## Li2Ba2(O2)3 (P-1, no. 2), substitutional Mg on the Li site (Mg_Li), defect formation energy minimized over growth conditions
ML-r²SCAN with HSE06 band edges results
remark: further charges may be stable
formation energy ΔEf with the Fermi level at the center of the bandgap: 0.9 eV

## CaAl2Ge2O8 (P-3, no. 147), substitutional Nb on the Ca site (Nb_Ca)
an ML model of the study of a defect (r²SCAN, against HSE06's band edges) results
remark: further charges may be stable
defect formation enthalpy at mid-gap EF under the growth conditions most favourable to the defect: 1.8 eV

## ordered Hf0.25Zr0.75O2 (I-42m, no. 121), interstitial Ag (Ag_i)
an ML model of the study of a defect (r²SCAN, against HSE06's band edges) results
remark: further charges may be stable
defect formation enthalpy at mid-gap EF under the growth conditions most favourable to the defect: 5.0 eV

## ordered Mg0.4Cd0.6Te0.2S0.8 (I-4m2, no. 119), substitutional Ni on the Cd site (Ni_Cd), defect formation energy minimized over growth conditions
ML-r²SCAN+rVV10 with HSE06 band edges results
remark: further charges may be stable
formation energy ΔEf with the Fermi level at the center of the bandgap: 0.6 eV